# Properties predicted by machine learning for real and hypothetical materials (not simulated directly)

Q: What does ML-r2SCAN give for Pb5 Se4 (P-3m1, no. 164) (remark: without LO-TO splitting)?
A: The highest zone-center phonon frequency is 136 cm-1.